Estimates for ideal, clean interfaces

P63/mmc WS2(0001) on Pmmm KAuO2(001)
functional: ML-r2SCAN+rVV10
work of separation W$_{sep}$: 0.18 J/m²

CrB$_4$(101) on top of Sc$_2$C(0001)
functional: ML-r2SCAN+rVV10
work of separation W$_{sep}$: 3.97 J/m²

CaGe$_2$O$_5$(010) on top of Bi$_2$OS$_2$(001)
functional: ML-r2SCAN+rVV10
work of separation W$_{sep}$: 0.49 J/m²

V$_3$S(100) on top of ZnF$_2$(110)
functional: ML-r2SCAN+rVV10
remark: this method failed a lab check: work of separation
work of separation W$_{sep}$: 1.63 J/m²

TaN(10$\bar{1}$0) (P$\bar{6}$m2) on top of LaYO$_3$(001)
functional: ML-r2SCAN+rVV10
remark: this method failed a lab check: work of separation
work of separation W$_{sep}$: 1.64 J/m²

Pm-3m NiAl(111) on C2 Ni5Ge3(100)
functional: ML-r2SCAN+rVV10
work of separation W$_{sep}$: 3.66 J/m²

KN$_3$(112) on top of MgMoO$_4$(110)
functional: ML-r2SCAN+rVV10
work of separation W$_{sep}$: 0.47 J/m²

NaHoS$_2$(10$\bar{1}$4) on top of KF(100)
functional: ML-r2SCAN+rVV10
work of separation W$_{sep}$: 0.44 J/m²

Rh(110) on top of NaCl(100)
functional: ML-r2SCAN+rVV10
remark: this method failed a lab check: work of separation
work of separation W$_{sep}$: 0.83 J/m²

Rh(110) on top of SrZnF$_4$(001)
functional: ML-r2SCAN+rVV10
remark: this method failed a lab check: work of separation
work of separation W$_{sep}$: 0.79 J/m²

Ba$_2$ZnBi$_2$(011) on top of Ba$_2$ZrO$_4$(110)
functional: ML-r2SCAN+rVV10
work of separation W$_{sep}$: 0.72 J/m²

Al(111) coating on MgF$_2$(101) (rutile type)
functional: ML-r2SCAN+rVV10
remark: this method failed a lab check: a work of adhesion's change between two substrates
work of separation W$_{sep}$: 0.33 J/m²

RbCl(100) on top of cubic C(111)
functional: ML-r2SCAN+rVV10
work of separation W$_{sep}$: 0.25 J/m²

Ta(110) on top of AuSn(10$\bar{1}$1)
functional: ML-r2SCAN+rVV10
work of separation W$_{sep}$: 3.01 J/m²

ScPt(111)/thallium hexachloroplatinate (111) interface
functional: ML-r2SCAN+rVV10
remark: this method failed a lab check: work of separation
work of separation W$_{sep}$: 2.03 J/m²

Pm-3n Mo3Ga(111) on P63mc InN(0001)A
functional: ML-r2SCAN+rVV10
remark: this method failed a lab check: work of separation
work of separation W$_{sep}$: 4.12 J/m²

Ti$_3$InN(110) on top of LaRh(111)
functional: ML-r2SCAN+rVV10
work of separation W$_{sep}$: 3.06 J/m²

CoGe$_2$(110) on top of monoclinic Ga$_2$O$_3$(100)
functional: ML-r2SCAN+rVV10
remark: this method failed a lab check: work of separation
work of separation W$_{sep}$: 0.85 J/m²

TiSi$_2$(021) (Cmcm) on top of Co$_2$MnSi(111)
functional: ML-r2SCAN+rVV10
work of separation W$_{sep}$: 4.45 J/m²

InGaO$_3$(0001) on top of Al$_4$C$_3$(0001)
functional: ML-r2SCAN+rVV10
work of separation W$_{sep}$: 1.26 J/m²

Cu(110) on top of HfS$_3$(001)
functional: ML-r2SCAN+rVV10
remark: this method failed a lab check: work of separation
work of separation W$_{sep}$: 1.41 J/m²

Sn(100) coating on MoSi$_2$(101) (molybdenum disilicide type)
functional: ML-r2SCAN+rVV10
remark: this method has passed no lab check, and failed one on pairs that react
work of separation W$_{sep}$: 1.67 J/m²

ZrTe(10$\bar{1}$0) on top of La$_2$BiO$_2$(103)
functional: ML-r2SCAN+rVV10
work of separation W$_{sep}$: 0.71 J/m²

Pd$_7$Se$_4$(100) on top of RuAl(100)
functional: ML-r2SCAN+rVV10
work of separation W$_{sep}$: 3.6 J/m²